Estimated by a model fitted to DFT

{"formula": "WS₂(0001)/NdGaO₃(110) interface", "xc": "ML-estimated r²SCAN+rVV10", "ideal work of separation [J/m^2]": 0.44}